Machine-learning estimates, not calculations

| Formula | Method | Remark | Interface separation energy [J/m^2] |
|---|---|---|---|
| TiRe(100)/Sc2O3(100) junction | ML-estimated r2SCAN+rVV10 | this method failed a lab check: work of separation | 1.71 |